Crystal  Symmetry  Functional  Result
Ca3Ni2Sn4Ge6O21  No. 148  ML-HSE  high-frequency dielectric constant ε_∞ 3.74
LiNiSn2  Fm-3m  ML-r²SCAN+rVV10  bulk modulus K 80 GPa